* Ti₆ZnSi (P4/mmm): ML-DFT (r2SCAN) longitudinal speed of sound 6.4 km/s
* Pt₄Cu (R-3m): ML-DFT (r2SCAN) longitudinal speed of sound 4.2 km/s
* ScGaSn (Cmcm): ML-DFT (r2SCAN) longitudinal speed of sound 4.5 km/s
* ScWCr₄ (F-43m): ML-DFT (r2SCAN) longitudinal speed of sound 6.2 km/s
* ScAgPd₆ (P4/mmm): ML-DFT (r2SCAN) longitudinal speed of sound 4.6 km/s
* Mg3Zn6Te5S4 (P3m1): ML-r2SCAN+rVV10 longitudinal speed of sound 4.3 km/s
* MgAl₅ZnGeW₃ (P3m1): ML-DFT (r2SCAN) longitudinal speed of sound 5.7 km/s
* CuBiPbF₈ (I222): ML-r2SCAN+rVV10 longitudinal speed of sound 3.5 km/s
* CuHgFeTe₃ (P2₁/m): ML-r2SCAN+rVV10 longitudinal speed of sound 2.5 km/s
* CaSc₂GeN₄ (Cmcm): ML-DFT (r2SCAN) longitudinal speed of sound 8.4 km/s
* CsAuZn2 (R3m): ML-DFT (r2SCAN) longitudinal speed of sound 2.6 km/s
* V₂ZnAgRh₄ (P-1): ML-DFT (r2SCAN) longitudinal speed of sound 5.4 km/s